None of the values below was calculated or measured; each is a machine-learned estimate of what the named method would yield. Some random noise has been added.

With surrogate HSE06, the binding energy (positive if they attract) (between neutral defects) for the P–Zn complex (P(Ti)–Zn(Ti)) in rutile TiO2 (No. 136) is about 3.1 eV.
If you need the binding energy for neutral pair from neutral constituents (positive = bound) for interstitial Mn next to interstitial Pd in 2H-WSe2 (P63/mmc), surrogate HSE06 gives 0.73 eV.
Density functional theory with surrogate HSE06 puts the binding energy for neutral defects (positive if bound) for a vacancy of In next to Cr on In's site in bixbyite In2O3 (Ia-3) at about 2.6 eV.
If surrogate HSE06 is used for interstitial Co next to interstitial Ru in 3C-SiC (F-43m), the resulting complex binding energy for neutral defects (> 0 is attractive) is about 2.0 eV.
Surrogate HSE06 | the nearest-neighbour configuration of an adsorbed Fe atom and an added B atom on top of the layer in single-layer MoTe$_{2}$ | pairing energy (isolated neutral defects minus neutral pair, positive if bound) | 0.4 eV
Surrogate HSE06 binding energy of the complex (positive = bound) for neutral pair from neutral constituents for a complex of a Ga-for-Zn substitution and B at an interstitial site in ZnSe: 1.3 eV.
Next is F at a site normally held by Se immediately neighbouring an empty Se lattice site in single-layer WSe$_{2}$ (remark: all defects neutral), where surrogate HSE06 puts the pairwise binding energy at 1.1 eV.
The surrogate HSE06 prediction for the pairing energy for neutral pair from neutral constituents (positive if bound) of a Ni_Ge-La_Ge pair in rutile germanium oxide is 0.81 eV.
If you need the association energy (positive means attraction) for neutral pair from neutral constituents for phosphorus incorporated on the oxygen sublattice next to the vanadium interstitial in wurtzite beryllium oxide, surrogate HSE06 gives 7.2 eV.
Going by surrogate HSE06, the binding energy (positive if they attract) (between neutral defects) for a F<sub>i</sub>-N<sub>S</sub> pair in tungstenite (tungsten disulfide) (P6<sub>3</sub>/mmc) should be about 1.2 eV.
Within surrogate HSE06, the binding energy of the complex for neutral defects (isolated defects minus complex) for Ti on La's site next to interstitial Ag in rhombohedral LaAlO3 (R-3c) comes to about 3.8 eV.
